Learned estimates of DFT results for real and hypothetical materials

Calculations on single-layer BiOI on a 1T-TaSe2 electrode with ML-r2SCAN+rVV10 with HSE06 band edges (remark: this method failed a lab check) yield an electron barrier of 0.20 eV.
With ML-r2SCAN+rVV10 with HSE06 band edges, we obtain for single-layer GeS on a Ni(100) electrode (remark: this method failed a lab check) an electron barrier of 0.88 eV.
With ML-r2SCAN+rVV10 with HSE06 band edges, we obtain for monolayer BiOCl on Ru(10-10) (remark: this method failed a lab check) an electron barrier of -0.29 eV.
With ML-r2SCAN+rVV10 with HSE06 band edges, we obtain for single-layer ZrS2 on a TiN(100) electrode (remark: this method failed a lab check) an electron barrier of 0.28 eV.
With ML-r2SCAN+rVV10 with HSE06 band edges, we obtain for single-layer WSSe (S side down) on an Al(110) electrode (remark: this method failed a lab check) an electron barrier of 0.31 eV.
Calculations on single-layer PdSe2 on a Td-WTe2 electrode with ML-r2SCAN+rVV10 with HSE06 band edges (remark: this method failed a lab check) yield an electron barrier of 1.09 eV.
Calculations on monolayer ZrS2 on Cd(10-10) with ML-r2SCAN+rVV10 with HSE06 band edges (remark: this method failed a lab check) yield an electron barrier of 0.29 eV.
Calculations on monolayer WSSe (S side down) on Nb2CS2 with ML-r2SCAN+rVV10 with HSE06 band edges (remark: this method failed a lab check) yield an electron barrier of 1.51 eV.
Calculations on monolayer WSSe (Se side down) on IrTe2 with ML-r2SCAN+rVV10 with HSE06 band edges (remark: this method failed a lab check) yield an electron barrier of 1.45 eV.
Calculations on single-layer PtTe2 on a Rh(110) electrode with ML-r2SCAN+rVV10 with HSE06 band edges (remark: this method failed a lab check) yield an electron barrier of 1.03 eV.
With ML-r2SCAN+rVV10 with HSE06 band edges, we obtain for single-layer TiS3 on a Ti2CCl2 electrode (remark: this method failed a lab check) an electron barrier of 0.33 eV.
With ML-r2SCAN+rVV10 with HSE06 band edges, we obtain for monolayer MoS2 on Pd(111) (remark: this method failed a lab check) an electron barrier of 0.93 eV.
Calculations on single-layer SnSe on a V(110) electrode with ML-r2SCAN+rVV10 with HSE06 band edges (remark: this method failed a lab check) yield an electron barrier of 0.74 eV.
With ML-r2SCAN+rVV10 with HSE06 band edges, we obtain for single-layer MoSSe (Se side down) on a RuAl(110) electrode (remark: this method failed a lab check) an electron barrier of 0.92 eV.
Calculations on single-layer WSi2N4 on a Re(0001) electrode with ML-r2SCAN+rVV10 with HSE06 band edges (remark: this method failed a lab check) yield an electron barrier of 0.88 eV.
With ML-r2SCAN+rVV10 with HSE06 band edges, we obtain for single-layer SnS on a Ni(100) electrode (remark: this method failed a lab check) an electron barrier of 0.69 eV.